Learned estimates of DFT results for known or invented materials (not calculations)

amorphous hafnium magnesium oxynitride (Hf0.65Mg0.35O1.305N0.23) by ML-r2SCAN+rVV10 (remark: a learned potential made the glass) => modulus of elasticity 147 GPa
Ca2Ti3C10 in P6/mmm, (10-15) surface by ML-r²SCAN => vacuum work function 3.06 eV
BeNiP2O7 in C2, no. 5, nickel vacancy diffusion, ion charge: 2, path: the easiest by ML-r2SCAN+U on a learned potential's paths => E_mig 1.87 eV
Cu2In2SeS3 in C2, no. 5, P_S by ML-r2SCAN with HSE06 band edges (remark: further charges may be stable) => acceptor ionization energy (0/−1) 0.28 eV
Cu2MgSiSeTe3 in Cm, no. 8 by ML-r²SCAN => electronic dielectric constant 8.8
GaSb/AlP0.6875Sb0.3125 on In0.375Al0.625As(001) by ML-HSE06+SOC (remark: this method failed a lab check) => conduction band lineup (AlP0.6875Sb0.3125 measured from GaSb) -0.43 eV
(211) CeCoO3 surface in Pm-3m, no. 221 by ML-r2SCAN+U => valence band maximum below the vacuum level 5.40 eV
Ca(N3)2 in Fddd, no. 70 by ML-HSE06 => predicted band-gap energy 4.77 eV
β-Al1.5In0.25Ga0.25O3–β-AlInxGa1−xO3 (x = 0.25) heterointerface, (001) orientation, at the in-plane lattice constant of β-AlIn0.25Ga0.75O3 by an ML model of a dielectric-dependent hybrid+SOC (remark: this method failed a lab check) => conduction band lineup (β-AlIn0.25Ga0.75O3 measured from β-Al1.5In0.25Ga0.25O3) -0.34 eV
NbCr2 in contact with Ge (110) by ML-r²SCAN => interfacial energy per unit area (γ_int) 0.65 J m⁻²
Zn2GeP2Se in I-4m2, no. 119, Se_Ge by ML-r2SCAN+rVV10 with HSE06 band edges (remark: further charges may be stable) => acceptor ionization energy (0/−1) 1.27 eV
amorphous Ge41Nb35Bi24 oxide by ML-r2SCAN+rVV10 (remark: a learned potential made the glass) => modulus of elasticity 56 GPa
SnS2 (0001)/Sb2Te3 (0001) interface by ML-r2SCAN+rVV10 with HSE06 band edges => valence band lineup (SnS2 measured from Sb2Te3) -2.15 eV
(031) Nb3Mn2FeSi3 surface in Amm2, no. 38 by ML-r²SCAN => surface formation energy 2.41 J m⁻²
monolayer BiOCl on RhTe2 by ML-r2SCAN+rVV10 => unrelaxed work of separation W_sep 0.23 J m⁻²
SrNb2O6 in C2/c by ML-HSE06 => electronic dielectric constant 4.22
ScGeO2(BO3) in P-3, no. 147 by ML-DD-RSH-CAM with spin-orbit coupling => predicted band-gap energy 7.84 eV
film of Ti2InN (0001) on InSe (0001) (P6_3/mmc) by ML-r2SCAN+rVV10 (remark: this method failed a lab check) => ideal work of separation 2.31 J m⁻²
germanium in nickel at 500 K by ML-r²SCAN => free energy of grain boundary segregation -0.38 eV
AgAlTeS in I2_12_12_1, no. 24 by ML-r2SCAN+rVV10 => formation energy from the elements -0.61 eV atom⁻¹
(210) ZrRu2Zn9 surface in I4_1/amd, no. 141 by ML-RPBE => CO adsorption energy (RPBE) -1.82 eV
amorphous Sn49Mg35Zn16 oxide by ML-r2SCAN+rVV10 (remark: a learned potential made the glass) => formation energy per atom -2.07 eV atom⁻¹
amorphous Co29B65Nb6 by ML-r²SCAN (remark: a learned potential made the glass; the modulus is about 15% above a fully relaxed glass's) => modulus of elasticity 245 GPa
(Sc,Li)Ox-inserted amorphous SiO2/HfO2 (inserted cations: 75% Sc, 25% Li) by ML-r²SCAN (remark: a learned potential made the glass; this method failed a lab check; the HfO2 is largely crystalline) => ΔVT -0.406 V